Estimated by a model fitted to DFT

ML-r2SCAN+rVV10 predicts that YbHg(100)/Ir2Si(010) has a work of separation of 3.3 J m⁻².